Surrogate-model predictions

formula  theory  work of separation per unit area [J m-2]
SrMg$_{2}$As$_{2}$ (0001)/Cu$_{2}$SiS$_{3}$ (010)  surrogate r2SCAN+rVV10  0.85